Estimates, from a fitted model

# ML-estimated bandgap [eV]
NiH2O1.96S0.04: 3.46
SmNaBaTe₃: 2.04
NaCeGa3S7: 2.57
Zr₂Rb₃F₉: 2.37
Sn2SbS1.27Se0.73I3: 1.56
rhombohedral Al₁.₉₈₈Ba₀.₀₁₂Se₃ (R3̄m, #166): 2.86
Sr₄MgC₄N₈F₂: 4.76
Ba₀.₇₈Pb₀.₂₂CO₃: 4.64
KBa0.6Sr0.4Sc5O9: 5.08
tetragonal SrAu₁.₉₂Ag₀.₀₈S₂ (I4₁/amd, #141): 2.42
Mn₀.₂₂TePb₀.₇₈: 0.47
Ba₀.₂Sr₀.₈Tm₂P₂O₁₀: 6.94
Rb2Te3Os3O16: 1.51
LaOCl₀.₃I₀.₇: 4.99
K2NiMn0.9Sn0.1Se4: 0.92
Na2K0.2Rb0.8N: 1.16